Estimated by a model fitted to DFT

compound & symmetry & system & method & binding energy (positive if they attract) (Fermi level at the conduction band's bottom) [eV] \\
\hline
polar orthorhombic hafnium dioxide & #29 & copper-aluminum pair (Cu_Hf–Al_Hf) & ML-hybrid DFT (HSE06) & 0.02 \\